Estimated by a model fitted to DFT

Compound  Functional  Remark  Work of separation [J/m²]
film of tetragonal Sn (101) on orthorhombic Ba₂ZnSb₂ (110)  ML-estimated r2SCAN+rVV10  this method failed a lab check: work of separation  0.81
Fd-3m LaRu2(100) on I4/mmm Hf3Te2(001)  ML-estimated r2SCAN+rVV10  -  1.56
film of tetragonal TaNi₂ (112) on cubic Bi₄Si₃O₁₂ (100)  ML-estimated r2SCAN+rVV10  this method failed a lab check: work of separation  2.59
film of hexagonal LiPd (0001) on cubic Nb₃Sn (111)  ML-estimated r2SCAN+rVV10  -  3.59